Machine-learning estimates, not calculations

According to ML-r²SCAN+rVV10, a monoclinic Pt3Si(110)/trigonal AgScSe2(10-12) stack (remark: this method failed a lab check: work of separation) has a separation work of 1.43 J m⁻².
According to ML-r²SCAN+rVV10, a tetragonal CoSn2(110)/hcp Tl(10-11) stack has a separation work of 1.23 J m⁻².
According to ML-r²SCAN+rVV10, a monoclinic ZnSiO3(110)/cubic CaO(100) stack has a separation work of 0.73 J m⁻².
According to ML-r²SCAN+rVV10, an orthorhombic antiperovskite Ba3GeO(010)/cubic FeS2(100) stack has a separation work of 1.12 J m⁻².
At the ML-r²SCAN+rVV10 level, a fcc Rh(110)/B2 TiRe(111) stack shows a separation work of 6.23 J m⁻².
At the ML-r²SCAN+rVV10 level, an orthorhombic SrN6(011)/cubic CsPbBr3(110) stack shows a separation work of 0.34 J m⁻².
According to ML-r²SCAN+rVV10, an α-Pt2Si(101)/cubic CeO2(110) stack (remark: this method failed a lab check: work of separation) has a separation work of 1.1 J m⁻².
At the ML-r²SCAN+rVV10 level, the interface between Pb(001) and Sn-terminated SrSnO3(010) (remark: this method failed a lab check: a work of adhesion's change between two substrates) shows an ideal work of separation (W_sep) of 0.91 J m⁻².
According to ML-r²SCAN+rVV10, a hexagonal Pt2Ge(10-10)/SiO2(001) (P41212) stack (remark: this method failed a lab check: work of separation) has a separation work of 1.76 J m⁻².
According to ML-r²SCAN+rVV10, a hexagonal NbSe2(0001)/hexagonal NiAs(10-10) stack has a separation work of 0.49 J m⁻².
According to ML-r²SCAN+rVV10, Im-3m Ta(100) on P42/mnm MoO2(001) has a separation work of 3.77 J m⁻².
At the ML-r²SCAN+rVV10 level, I41/amd TbPO4(110) on Imm2 SrSi6N8(100) shows a separation work of 1.65 J m⁻².
According to ML-r²SCAN+rVV10, a monoclinic Te2O5(001)/trirutile MgSb2O6(101) stack has a separation work of 1.35 J m⁻².
At the ML-r²SCAN+rVV10 level, a hexagonal Pr(0001)/tetragonal Bi2O2Se(112) stack (remark: this method failed a lab check: work of separation) shows a separation work of 2.39 J m⁻².
At the ML-r²SCAN+rVV10 level, a cubic Si(111)/trigonal ZrSe2(0001) stack shows a separation work of 1.29 J m⁻².
According to ML-r²SCAN+rVV10, a hexagonal Hf(0001)/bcc Na(100) stack has a separation work of 1.16 J m⁻².
At the ML-r²SCAN+rVV10 level, a rhombohedral PtTe(0001)/rock-salt TmN(100) stack (remark: this method failed a lab check: work of separation) shows a separation work of 0.82 J m⁻².
At the ML-r²SCAN+rVV10 level, a fcc Cu(100)/rhombohedral RbLaO2(0001) stack (remark: this method failed a lab check: work of separation) shows a separation work of 0.47 J m⁻².
According to ML-r²SCAN+rVV10, Ir(001) on YAlO3(010) (orthorhombic perovskite structure) (remark: this method failed a lab check: a work of adhesion's change between two substrates) has an ideal work of separation (W_sep) of 2.35 J m⁻².
According to ML-r²SCAN+rVV10, a tetragonal ZrS(001)/cubic SrTl(100) stack has a separation work of 0.99 J m⁻².
At the ML-r²SCAN+rVV10 level, Pm-3m CsAu(110) on P63mc InN(11-20) shows a separation work of 0.71 J m⁻².
According to ML-r²SCAN+rVV10, Fm-3m Cs2PbCl6(100) on I-42d AgGaTe2(110) has a separation work of 0.16 J m⁻².
At the ML-r²SCAN+rVV10 level, P63/mmc Ta2GaC(0001) on Immm Rb2PtS2(011) (remark: this method failed a lab check: work of separation) shows a separation work of 0.58 J m⁻².
According to ML-r²SCAN+rVV10, a C15 ScNi2(100)/rhombohedral LiPb(11-20) stack has a separation work of 1.92 J m⁻².